Ba$_{2}$GeOF$_{6}$ [Cc], Ba monovacancy | ML-DD-RSH-CAM (remark: further charges may be stable) | trap level E$_{t}$ − E$_{v}$ (+1/0) 2.60 eV
CsLiSO3·2H2O [Cm], Li on H's site | ML-HSE06 (remark: further charges may be stable) | trap level E$_{t}$ − E$_{v}$ (+1/0) 0.93 eV
Sc$_{4}$Ga$_{6}$WO$_{18}$ [R$\bar{3}$], O monovacancy | ML-DD-RSH-CAM (remark: further charges may be stable) | trap level E$_{t}$ − E$_{v}$ (+1/0) 4.69 eV
KCe$_{2}$Cu$_{3}$Te$_{2}$O$_{3}$ [P$\bar{4}$2m], interstitial Te | ML-r²SCAN with HSE06 band edges (remark: further charges may be stable) | trap level E$_{t}$ − E$_{v}$ (+1/0) 0.44 eV
CsRaBiTeO$_{6}$ [R$\bar{3}$m], O monovacancy | ML-DD-RSH-CAM (remark: further charges may be stable) | trap level E$_{t}$ − E$_{v}$ (+1/0) 1.90 eV
CaWO$_{4}$ [P2/c], O monovacancy | ML-DD-RSH-CAM (remark: further charges may be stable) | trap level E$_{t}$ − E$_{v}$ (+1/0) 4.69 eV
Sc$_{2}$Si$_{2}$O$_{7}$ [C2/m], F incorporated on the O sublattice | ML-HSE06 (remark: further charges may be stable) | trap level E$_{t}$ − E$_{v}$ (+1/0) 5.37 eV
ZnSnP2 [Pna21], P on Zn's site | ML-HSE06 (remark: further charges may be stable) | trap level E$_{t}$ − E$_{v}$ (+1/0) 1.05 eV
RhSbSe [P2$_{1}$3], Br incorporated on the Se sublattice | ML-r²SCAN with HSE06 band edges (remark: further charges may be stable) | trap level E$_{t}$ − E$_{v}$ (+1/0) 1.15 eV
Bi$_{3}$O$_{2}$SeSCl [I4mm], F incorporated on the Se sublattice | ML-r²SCAN+rVV10 with HSE06 band edges (remark: further charges may be stable) | trap level E$_{t}$ − E$_{v}$ (+1/0) 1.33 eV
InSiTe$_{3}$ [P$\bar{3}$1m], Pd incorporated on the Te sublattice | ML-DD-RSH-CAM (remark: further charges may be stable) | trap level E$_{t}$ − E$_{v}$ (+1/0) 0.39 eV
SrB$_{2}$C$_{2}$ [I4/mcm], C-on-B antisite defect | ML-DD-RSH-CAM (remark: further charges may be stable) | trap level E$_{t}$ − E$_{v}$ (+1/0) 0.90 eV